Mn₃Se₄ in R-3m, No. 166, neutral missing Se atom, Se-rich
functional: ML-r²SCAN+rVV10
defect formation energy: 1.67 eV

Sr₃In₅Ga₆ in Immm, No. 71
functional: ML-DFT-r2SCAN
formation enthalpy: -0.38 eV per atom